| Crystal | Space group | System | Theory | Remark | Transition level above valence band (0/-1) [eV] |
|---|---|---|---|---|---|
| Ba3Te2O9 | P6_3/m, no. 176 | substitutional K impurity at the Ba site (K(Ba)) | ML-HSE06 | further charges may be stable | 0.67 |
| calcium metaantimonate | P-31m, no. 162 | substitutional F impurity at the O site (F(O)) | ML-r²SCAN with HSE06 band edges | further charges may be stable | 4.17 |
| YNbO4 | C2/c | Mg on O's site | ML-HSE06 | further charges may be stable | 4.25 |
| scandium borate | R-3c, no. 167 | substitutional F impurity at the O site (F(O)) | ML-HSE06 | further charges may be stable | 5.73 |
| Cd3(BO3)P | P63/mmc | O on P's site | ML-DD-RSH-CAM | further charges may be stable | 2.12 |
| KGdGe2O6 | C2/c, no. 15 | Ge monovacancy (V(Ge)) | ML-HSE06 | further charges may be stable | 2.67 |
| Ag3TaS4 | P-43m, no. 215 | substitutional N impurity at the S site (N(S)) | ML-r²SCAN+rVV10 with HSE06 band edges | further charges may be stable | 0.80 |
| MgGeTe2 | R-3m, no. 166 | substitutional Li impurity at the Mg site (Li(Mg)) | ML-HSE06 | further charges may be stable | 0.00 |
| Bi3InSn2Se8 | C2/m, no. 12 | substitutional N impurity at the Se site (N(Se)) | ML-HSE06 | further charges may be stable | 0.00 |
| CuAl3As2Se2 | P-4m2, no. 115 | substitutional N impurity at the As site (N(As)) | ML-r²SCAN with HSE06 band edges | further charges may be stable | 1.51 |
| Sr2ZnPdO5 | Cmc2_1, no. 36 | substitutional N impurity at the O site (N(O)) | ML-DD-RSH-CAM | further charges may be stable | 2.37 |
| Ag3SbSe3 | Pnma, no. 62 | Ag monovacancy (V(Ag)) | ML-HSE06 | further charges may be stable | 0.02 |